At the ML-G0W0 with spin-orbit coupling level, ordered As2Te1.5S1.5 in Cm, no. 8 shows a predicted band gap of 0.70 eV.
At the ML-r2SCAN level, AgBiO2(10-1) in P2/m, no. 10 shows a valence band maximum below the vacuum level of 4.75 eV.
According to ML-r2SCAN, Fe2SO4(211) in I-42d, no. 122 has a DFT-r2SCAN COOH adsorption energy of -1.05 eV.
At the ML-r2SCAN+U and HSE06 level, RbCrSb2O7 in P2/c, no. 13 shows a high-frequency dielectric constant of 3.50.
At the ML-r2SCAN level, amorphous nickel-lead-hydrogen (73 at.% Ni, 8 at.% Pb and 19 at.% H) (remark: a learned potential made the glass) shows a ΔE_form of 0.10 eV atom⁻¹.
According to ML-r2SCAN+U, the (01-12) surface of FeIn(LuO3)2 in R-3 has a surface energy of 1.27 J/m2.
At the ML-r2SCAN+rVV10 with HSE06 band edges level, the face-centered cubic Ac(100)/LaInN2(010) (Pmc21) [wurtzite (10-10)] interface (remark: this method failed a lab check) shows a Schottky barrier Φn of 0.12 eV.
According to ML-r2SCAN+rVV10, Sr4AsPCl2 in P2/m, no. 10 has an electron effective mass m* of 0.45 mₑ.
At the ML-r2SCAN+rVV10 level, amorphous Hf62La20Zr18 oxide (remark: a learned potential made the glass) shows a Young's modulus of elasticity of 128 GPa.
At the ML-HSE06 level, a C_N center in Ba3P6O6N8 in P-3, no. 147 (remark: further charges may be stable) shows a (0/1-) CTL above the VBM of 1.45 eV.
At the ML-DD-RSH-CAM level, Cl on S's site in ScPSe3S in P-1 (remark: further charges may be stable) shows a (1+/0) CTL above the VBM of 1.23 eV.
According to ML-r2SCAN+rVV10 with HSE06 band edges, a Pd(111) coating on Zr-terminated orthorhombic perovskite-structured CaZrO3(010) has a Schottky barrier Φn of 2.94 eV.
At the ML-r2SCAN level, SrY3Cu20Si9Sn3 in I-4m2 shows a rigidity modulus of 63 GPa.
According to ML-r2SCAN, SrIn2Ge2As2 in R-3m, no. 166 has a compression modulus of 56 GPa.
At the ML-r2SCANh level, Ba5Sr2Ca3O10 in R-3m, no. 166 shows a static dielectric constant ε0 of 29.2.
According to ML-r2SCAN+rVV10, amorphous Si76N8H16 at 2.501 g/cm³ (remark: a learned potential made the glass) has a Young's modulus of elasticity of 123 GPa.